ML-r2SCAN and r2SCAN+rVV10 gives NaSmSe$_2$ (R$\bar{3}$m) a static k value of 14.
ML-r2SCAN and HSE06 predicts that SrNb$_2$O$_6$ (C2/m) has a static k value of 14.
ML-r2SCAN and r2SCAN+rVV10 predicts that Cd$_3$BeS$_4$ (Ccc2) has a static k value of 9.
ML-r2SCAN+U and HSE06 gives NaCoGe$_2$Te$_6$ (C2/c) a static k value of 18.